Estimates, from a fitted model

For each compound: ML-estimated band gap E_g [eV]; ML-estimated energy of formation [eV/atom]; ML-estimated volume per atom [Å³]
Ge0.5Sn0.5S is 1.4 -0.46 22.6
Rh2.58C0.42N2SCl is 1.4 -0.21 14.13
Cs2ZnSi0.08Ge2.92S8 is 3.3 -0.89 27.5
C16H8Br2S2O2 is 2.1 -0.03 12.43
Zn0.997Hg0.01S0.945As0.049 is 3.2 -0.99 19.93
Mg3As0.04P1.96 is 1.7 -0.83 21.6
Ca0.15Sr0.85FeGaO4 is 2.5 -2.38 13.21
KAl5PbO9 is 4.7 -3.00 13.93
Se2Mn2O9 is 3.2 -1.30 13.19
Bi4Cl0.6F0.4Br3O4 is 2.8 -1.29 19.86
AuSI is 1.8 0.01 29.4
potassium magnesium telluride (K2Mg3Te4) is 3.1 -1.17 34.0
Li2In2SiTe6 is 1.6 -0.55 30.9
SrTe0.25S0.75 is 3.9 -2.33 29.5
barium calcium molybdenum oxide (Ba1.8Ca1.2Mo4O11) is 0.75 -2.54 12.77
Rb2Ti2InCu3S8 is 1.4 -1.12 22.2
KCd4In5Te12 is 1.3 -0.50 34.6
La0.7Sr2.3Sn0.77Bi2.23Se8 is 0.76 -1.19 28.6
AuBrS is 1.9 -0.11 26.0
NiI1.9Br0.1 is 2.0 -0.35 29.5
cesium cadmium cobalt selenide (Cs6Cd9CoSe13) is 2.1 -0.95 31.6
BaAg1.98Li0.02GeS4 is 2.0 -0.92 23.5
Rb2In3Cu0.8Ag0.2Se6 is 1.6 -0.87 30.3
potassium chromium sulfide (K2CrS4) is 1.6 -1.01 26.9
gadolinium tin cobalt oxide (Gd2SnCoO6) is 2.9 -2.78 12.40
holmium praseodymium iron oxide (Ho0.8Pr0.2FeO3) is 2.0 -2.86 11.54
TmSbPt is 0.14 -1.27 22.7
LiInGa6Se11 is 2.4 -0.82 25.0
Bi2O0.3Se2.7 (No. 166) is 0.42 -0.36 27.1
Cu1.92O0.9N0.09B0.09 is 2.2 -0.56 12.67
RbVSe6 is 1.2 -0.61 27.6
cesium nickel sulfide (Cs2Ni3S4) is 1.4 -0.86 24.4